Surrogate-model predictions

Al2O3 (C2/m), vacancy-mediated Ta diffusion, θ-phase, on Al's site, paired with a vacancy of Al, charge -1
functional: ML-estimated r2SCAN
kinetic barrier to long-range diffusion: 2.84 eV

bulk 2H-MoS2, Se on S's site next to Zn on Mo's site
functional: ML-predicted HSE06
binding energy associated with Se_S(0) + Zn_Mo(-3) → Se_S–Zn_Mo(-3): 0.02 eV

wurtzite AlN (P63mc), Zn on Al's site next to interstitial N
functional: estimated HSE06
binding energy of the pair in charge state 0: 1.08 eV

monoclinic HfO2 (P21/c), complex of one Br atom in place of a host O atom and S occupying one O site at nearest-neighbour separation
functional: ML-predicted HSE06
binding energy, neutral complex from neutral partners: 0.59 eV

bixbyite In2O3 (Ia-3), beryllium on the indium site paired with zinc at an indium site
functional: estimated HSE06
remark: shallow levels aren't counted
depth of the -1/-2 level below the CBM: 0.87 eV

quartz-type GeO2, Se_O–V_O complex with charge 0
functional: ML-r2SCAN
migration barrier: 3.48 eV

wurtzite GaN (P63mc), Ca_Ga-Zr_Ga pair
functional: ML-estimated HSE06
binding energy (positive if they attract) (between neutral defects): 3.27 eV

Hf0.5Zr0.5O2 in hafnia's polar orthorhombic form, with Hf and Zr in alternate (001) planes, Se-on-O substitution directly beside an extra Li atom between lattice sites
functional: ML-HSE06
charge-conserving binding energy for Se_O(0) + Li_i(+1) → Se_O–Li_i(+1): 0.16 eV

β-Si3N4 (P63/m), Li interstitial and one H atom in an interstitial position on neighbouring sites
functional: ML-HSE06
remark: shallow levels aren't counted
ε(0/-2) above the valence band maximum: 5.43 eV

bulk 2H-WSe2, Re_W-K_i pair
functional: ML-estimated HSE06
remark: shallow levels aren't counted
transition level above valence band (+1/0): 0.97 eV

bixbyite Sc2O3, In on Sc's site next to interstitial Cu
functional: estimated HSE06
remark: shallow levels aren't counted
CBM-referenced depth of ε(+2/+1): 3.35 eV

4H-SiC, complex of a Be interstitial and a Li_i interstitial
functional: estimated HSE06
binding energy when E_F lies at mid-gap: -0.11 eV